Estimates, from a fitted model

Table. ML-estimated forbidden gap [electron volts].
ZnSi0.2Sn0.8Sb2: 0.45
P2Te2.25Se0.75: 1.17
Li0.6Na0.4AsSe2: 1.49
Ge0.2P0.8: 1.06
KCu0.9Zn0.1O2 (potassium copper zinc oxide): 1.46
RbSbP2S6: 2.85
Cd0.5Zn0.5AgPS4: 2.68
CsTa3Pb2S12 (cesium tantalum lead sulfide): 1.46
CdTi2(NO5)2: 3.35
PdZrSe3 (palladium zirconium selenide): 0.93
Cd2SnGeAs4 (I-4): 0.37
CoSb0.02P0.98S (Pbca): 0.40
Cd0.2Pd0.8Ga2Se4: 1.75
RbSc2AsS7: 2.21
ZrP2Se6: 1.68
PrBrS: 3.11
Sr5Re3O16 (strontium rhenium oxide): 2.67
Cs2Al4Cd3Ge3Se16: 2.53
CrBi5Te3Se4S2: 0.21
CdAg2SnSe4 (cadmium silver tin selenide): 1.05
BeSiAg2S4: 3.54
Bi2Se0.69Te2.31: 0.23
Zn0.3In0.59P0.7S0.41: 1.74
Zn3Ge2Ag2Se8: 1.67